Surrogate-model predictions

Calculations on scandium nitride (100) (Fm-3m) grown on antimony selenide (100) (Pnma) with ML-estimated r2SCAN+rVV10 yield a work of separation of 0.4 J/m². With ML-estimated r2SCAN+rVV10, we obtain for magnesium fluoride (101) (P42/mnm) grown on hafnium oxide (100) (P42/nmc) a work of separation of 1.3 J/m². With ML-estimated r2SCAN+rVV10, we obtain for Li2PdO2 (011) (Immm) grown on indium oxide (110) (Ia-3) a work of separation of 1.5 J/m². Calculations on Ta3B2 (100) (P4/mbm) grown on vanadium (100) (Im-3m) with ML-estimated r2SCAN+rVV10 yield a work of separation of 5.4 J/m². With ML-estimated r2SCAN+rVV10, we obtain for 4H silicon carbide (0001)A grown on RbLaO2 (0001) (R-3m) a work of separation of 0.4 J/m². Calculations on barium molybdate (001) (I41/a) grown on CaGeN2 (001) (I-42d) with ML-estimated r2SCAN+rVV10 yield a work of separation of 1.8 J/m². With ML-estimated r2SCAN+rVV10, we obtain for trichromium silicide (110) (Pm-3n) grown on gadolinium stannate (110) (Fd-3m) (remark: this method failed a lab check: work of separation) a work of separation of 2.5 J/m². With ML-estimated r2SCAN+rVV10, we obtain for P-3m1 SrMg2As2(0001) on F-43m GaN(100) a work of separation of 2.8 J/m². Calculations on rubidium calcium fluoride (100) (Pm-3m) grown on magnesium fluoride (101) (P42/mnm) with ML-estimated r2SCAN+rVV10 yield a work of separation of 1 J/m². With ML-estimated r2SCAN+rVV10, we obtain for Fm-3m Ir(110) on Pnma SrZrO3(001) (remark: this method failed a lab check: work of separation) a work of separation of 2.1 J/m². With ML-estimated r2SCAN+rVV10, we obtain for YPt2 (111) (Fd-3m) grown on Ba3P2O8 (0001) (R-3m) (remark: this method failed a lab check: work of separation) a work of separation of 1.5 J/m². Calculations on Pm-3m MgAu(110) on Fm-3m Ag(100) with ML-estimated r2SCAN+rVV10 yield a work of separation of 2 J/m².